About these data: all values are estimated by a machine-learned model of the named method and are neither calculated nor measured. Some random noise has been added.

The binding energy (cost of moving the two defects far apart, all species neutral) for Zr at an interstitial site immediately neighbouring Ti at an interstitial site in ZnS, according to surrogate HSE06, is 1.90 eV.
Estimated best-site segregation energy for a substitutional Be atom at the buried interface of Ni3Si (Cu3Au type)-covered Ge(111) (remark: an idealized interface) (surrogate r2SCAN): -0.48 eV.
Based on surrogate r2SCAN, the segregation energy (dopant energy at the best interface site minus that inside the semiconductor) for a single Zr interstitial placed at the HfN-on-Si(111) interface (remark: an idealized interface) is estimated at -1.16 eV.
Using surrogate HSE06, we find that the neutral-state binding energy for a defect pair in Al2O3 (C2/m) with substitutional Cl on the O site next to a single Re atom replacing Al is 0.45 eV.
For a system consisting of NiAl(110) on Y-ended aluminium diboride-type YB2(0001) with F at 1/3 monolayer coverage trapped beneath the film (remark: not checked against measurements), the surrogate r2SCAN relaxed work of separation is about 0.8 J/m².
Surrogate HSE06 puts the pairwise binding energy for the nearest-neighbour pair of the Ag-on-N substitution and substitutional Sb on the O site in orthorhombic Si2N2O (remark: all defects neutral) at about 1.2 eV.
The surrogate r2SCAN bulk-to-interface segregation energy for one Ni atom in an interstitial position at the interface that Si3Ge(001) forms with amorphous Y2Zr2O7 (remark: an idealized interface; a learned potential made the glass) is 0.2 eV.
Estimated binding energy (neutral pair relative to its separate neutral parts, positive if bound) for a pair of adjacent defects in bulk 2H-WS2 comprising O at an interstitial site and one Ag atom in an interstitial position (surrogate HSE06): 0.7 eV.
The predicted binding energy (separated minus paired, all defects neutral) for one Ta atom in an interstitial position paired with the Be-on-Si substitution at nearest-neighbour distance in Si (Fd-3m), using surrogate HSE06, is 2.4 eV.
If you need the dopant segregation energy (positive if the dopant prefers the semiconductor interior to every interface site) for an extra O atom between lattice sites at the Mo3Ge/SiGe(110) interface (remark: an idealized interface), surrogate r2SCAN gives about -0.2 eV.
Our surrogate r2SCAN estimate of the relaxed work of separation (impurity left on the energetically preferred surface) for Tl(0001) deposited over 6.7e14 O atoms per square centimetre on rock salt-type TiC(001) (remark: not checked against measurements) is 0.4 J/m².
